Surrogate-model predictions

Formula & Symmetry & System & Functional & Result \\
\hline
SiC & F-43m & Lu migration by the interstitial mechanism, 3C, charge +3 & surrogate r2SCAN & migration energy 2.76 eV \\
ZrO2 & P21/c & Al migration by the interstitial mechanism, monoclinic, charge +1 & surrogate HSE06 & diffusion barrier 2.4 eV \\
ZnTe & - & C(Te) diffusing via V(Te) carrying total charge -2, zinc-blende & ML-predicted r2SCAN & migration barrier 2.19 eV \\
wurtzite ZnO & - & Si on the Zn site paired with a Zn vacancy carrying total charge -2 & ML-predicted HSE06 & kinetic barrier to long-range diffusion 1.78 eV \\